Machine-learning estimates, not calculations

tetragonal TiAl3(112)/orthorhombic Nb2C(100) interface / ML-predicted r2SCAN+rVV10 / ideal work of separation (W_sep): 3.32 J m⁻²
P21/c LaVO4(010) on R-3m MgCN2(01-12) / ML-predicted r2SCAN+rVV10 / ideal work of separation (W_sep): 0.58 J m⁻²
hexagonal Be(10-10)/monoclinic CaTiSiO5(100) interface / ML-predicted r2SCAN+rVV10 (remark: this method failed a lab check: work of separation) / ideal work of separation (W_sep): 1.28 J m⁻²
orthorhombic Na3AgO2(001)/cubic MgSe(100) interface / ML-predicted r2SCAN+rVV10 / ideal work of separation (W_sep): 0.48 J m⁻²
cubic Cu3VS4(100)/rock-salt LuN(100) interface / ML-predicted r2SCAN+rVV10 / ideal work of separation (W_sep): 1.28 J m⁻²
tetragonal Ta2Ni(211)/orthorhombic BaPd(010) interface / ML-predicted r2SCAN+rVV10 / ideal work of separation (W_sep): 2.05 J m⁻²
fcc Co(111)/rhombohedral KNdTe2(10-11) interface / ML-predicted r2SCAN+rVV10 (remark: this method failed a lab check: work of separation) / ideal work of separation (W_sep): 1.01 J m⁻²
orthorhombic Nb2C(100)/rhombohedral RbLuS2(10-11) interface / ML-predicted r2SCAN+rVV10 (remark: this method failed a lab check: work of separation) / ideal work of separation (W_sep): 1.34 J m⁻²
Fm-3m LaMg3(100) on Pnma IrSi(011) / ML-predicted r2SCAN+rVV10 / ideal work of separation (W_sep): 2.96 J m⁻²
Cu(001) on TiSi(210) (FeB structure) / ML-predicted r2SCAN+rVV10 (remark: this method has passed no lab check, and failed one on pairs that react) / separation work: 3.18 J m⁻²
pyrite-type PdSb2(100)/cubic BP(100) interface / ML-predicted r2SCAN+rVV10 (remark: this method failed a lab check: work of separation) / ideal work of separation (W_sep): 2.21 J m⁻²
rock-salt HoS(100)/cubic CdS(100) interface / ML-predicted r2SCAN+rVV10 (remark: this method failed a lab check: work of separation) / ideal work of separation (W_sep): 1.04 J m⁻²
hexagonal Hf(10-10)/rhombohedral RbDyS2(10-14) interface / ML-predicted r2SCAN+rVV10 (remark: this method failed a lab check: work of separation) / ideal work of separation (W_sep): 1.74 J m⁻²
R-3m PdCoO2(0001) on P41212 SiO2(100) / ML-predicted r2SCAN+rVV10 (remark: this method failed a lab check: work of separation) / ideal work of separation (W_sep): 2.84 J m⁻²
spinel MgIn2S4(100)/cubic BeS(100) interface / ML-predicted r2SCAN+rVV10 / ideal work of separation (W_sep): 0.87 J m⁻²
tetragonal MgSiAs2(110)/tetragonal AgGaSe2(110) interface / ML-predicted r2SCAN+rVV10 / ideal work of separation (W_sep): 1.25 J m⁻²
fcc Au(111)/trigonal SnS2(0001) interface / ML-predicted r2SCAN+rVV10 (remark: this method failed a lab check: work of separation) / ideal work of separation (W_sep): 0.47 J m⁻²
B2 PrMg(111)/cubic ZrC(100) interface / ML-predicted r2SCAN+rVV10 / ideal work of separation (W_sep): 1.97 J m⁻²
CaFe2O4-type SrIn2O4(100)/monoclinic B4C(010) interface / ML-predicted r2SCAN+rVV10 / ideal work of separation (W_sep): 3.51 J m⁻²
rhombohedral Bi2Te2Se(0001)/CdSb-type ZnAs(001) interface / ML-predicted r2SCAN+rVV10 / ideal work of separation (W_sep): 0.3 J m⁻²
hexagonal Zr(0001)/cubic V3Sn(111) interface / ML-predicted r2SCAN+rVV10 / ideal work of separation (W_sep): 4.03 J m⁻²
Im-3m Li(110) on Pm-3m ScF3(110) / ML-predicted r2SCAN+rVV10 (remark: this method failed a lab check: work of separation) / ideal work of separation (W_sep): 0.97 J m⁻²
Ag(111) coating on scheelite-structured SrMoO4(112) / ML-predicted r2SCAN+rVV10 (remark: this method failed a lab check: a work of adhesion's change between two substrates) / separation work: 0.59 J m⁻²
cubic GaAs(100)/tetragonal BaCu2O2(001) interface / ML-predicted r2SCAN+rVV10 / ideal work of separation (W_sep): 1.67 J m⁻²
I4/mmm Y2BiO2(101) on Fm-3m ZrN(100) / ML-predicted r2SCAN+rVV10 / ideal work of separation (W_sep): 1.25 J m⁻²
cubic SrHg(100)/cubic LaSb(100) interface / ML-predicted r2SCAN+rVV10 / ideal work of separation (W_sep): 0.98 J m⁻²
cubic VH2(111)/hexagonal Al5C3N(0001) interface / ML-predicted r2SCAN+rVV10 (remark: this method failed a lab check: work of separation) / ideal work of separation (W_sep): 0.82 J m⁻²
cubic Nb3Sn(110)/bcc Na(100) interface / ML-predicted r2SCAN+rVV10 / ideal work of separation (W_sep): 1.18 J m⁻²
rock-salt InTe(110)/orthorhombic FeAl3Si2(110) interface / ML-predicted r2SCAN+rVV10 / ideal work of separation (W_sep): 1.21 J m⁻²
cubic Ca(110)/monoclinic Ni3Sn4(100) interface / ML-predicted r2SCAN+rVV10 / ideal work of separation (W_sep): 2.18 J m⁻²
monoclinic Ta2Te3(20-1)/cementite-type Cr3C(010) interface / ML-predicted r2SCAN+rVV10 / ideal work of separation (W_sep): 2.08 J m⁻²
RuAl(110) coating on Co2Si-structured Ni2Si(100) / ML-predicted r2SCAN+rVV10 (remark: this method has passed no lab check, and failed one on pairs that react) / separation work: 3.77 J m⁻²